Rough figures, taken from calculations and perturbed at random.

The approximate r²SCAN functional places the transition level (2+/0) above E_v for a complex of a H interstitial and a substitutional Si impurity at the Al site in alpha-Al₂O₃ at about 4.41 eV.
As for Cd on Al's site in wurtzite AlN (P63mc), the donor level (+/0) above E_v with approximate PBE0 comes out at 0.5 eV.
We consider a complex of Te at a substitutional site and Te at a substitutional site in c-Si, for which the approximate HSE06 donor level (+/0) above E_v is about 1.3 eV.
At the approximate PBE0 level, the transition level (+/-) above E_v for a complex of a substitutional Ga impurity at the Al site and a substitutional F impurity at the O site in α-Al₂O₃ (#167) is about 7.03 eV.
The entry for a complex of a substitutional Ti impurity at the In site and a substitutional C impurity at the O site in bixbyite In₂O₃ (remark: the host may rearrange around C_O–Ti_In(+5); C_O–Ti_In(+5) may not be converged) records the approximate HSE06 transition level (5+/2+) above E_v as 1.2 eV.
The approximate r²SCAN functional places the double acceptor level (-/2-) above E_v for Hf on Y's site next to interstitial O in cubic Y2O3 (Ia-3) at about 5.0 eV.
Our approximate PBE0 estimate of the transition level (7+/5+) above E_v for a complex of a H interstitial and a substitutional S impurity at the O site in monoclinic HfO₂ (remark: S_O–H_i(+7) is lower with its parts further apart; S_O–H_i(+7) may not be converged; S_O–H_i(+5) may not be converged; a level of S_O–H_i may be missing) is 1.16 eV.
Using approximate PBE0, we find that the acceptor level (0/-) above E_v for a complex of a substitutional Sn impurity at the Si site and a substitutional P impurity at the Si site in low quartz (SiO₂) (remark: the host may rearrange around P_Si–Sn_Si(-1)) is 5.7 eV.
Within the approximate HSE06 approximation, the double acceptor level (-/2-) above E_v for a complex of a substitutional S impurity at the O site and a substitutional C impurity at the Si site in quartz (SiO₂) (#154) (remark: C_Si–S_O(-2) can rearrange into a lower defect; some electrons of C_Si–S_O(-2) may be the host's own; C_Si–S_O can rearrange into a lower defect; the host may rearrange around C_Si–S_O(-2)) takes the value about 6.85 eV.
The short answer is that the approximate PBE0 donor level (+/0) above E_v for a complex of a substitutional Sr impurity at the Hf site and a substitutional Sc impurity at the Hf site in ferroelectric orthorhombic HfO₂ (remark: the host may rearrange around Sc_Hf–Sr_Hf(+1)) is about 1.65 eV.
